| crystal | method | electron barrier [eV] |
|---|---|---|
| Ti (0001)/Y2SiO5 (−111) | ML-r²SCAN+rVV10 with HSE06 band edges | 1.91 |
| Pt (001)/Y2O3 (110) | ML-r²SCAN+rVV10 with HSE06 band edges | 2.96 |
| TiAl (101)/rutile-type GeO2 (110) | ML-r²SCAN+rVV10 with HSE06 band edges | 0.48 |
| CuZn(110) on Bi2O3(010) (bismite structure) | ML-r²SCAN+rVV10 with HSE06 band edges | 1.26 |
| Au (001)/Ta2O5 (100) | ML-r²SCAN+rVV10 with HSE06 band edges | 0.77 |
| Ni(111) on SiC(10−10) (4H structure) | ML-r²SCAN+rVV10 with HSE06 band edges | 1.76 |
| Re (0001)/Zr-terminated SrZrO3 (101) | ML-r²SCAN+rVV10 with HSE06 band edges | 2.01 |
| Al (111)/SrF2 (111) | ML-r²SCAN+rVV10 with HSE06 band edges | 2.43 |
| RuAl (110)/LiNbO3 (11−20) | ML-r²SCAN+rVV10 with HSE06 band edges | 1.06 |
| Mo (110)/BaO-terminated BaZrO3 (001) | ML-r²SCAN+rVV10 with HSE06 band edges | 1.01 |
| Na (110)/HfSiO4 (101) | ML-r²SCAN+rVV10 with HSE06 band edges | 2.29 |
| Ag (001)/α-cristobalite-type SiO2 (001) | ML-r²SCAN+rVV10 with HSE06 band edges | 3.43 |
| Y (0001)/NaF (110) | ML-r²SCAN+rVV10 with HSE06 band edges | 1.38 |
| Al (111)/Zr-terminated SrZrO3 (010) | ML-r²SCAN+rVV10 with HSE06 band edges | 1.26 |
| Fe (110)/LaAlO3 (11−20) | ML-r²SCAN+rVV10 with HSE06 band edges | 1.36 |
| Na (110)/ZnTiO3 (10−14) | ML-r²SCAN+rVV10 with HSE06 band edges | 0.65 |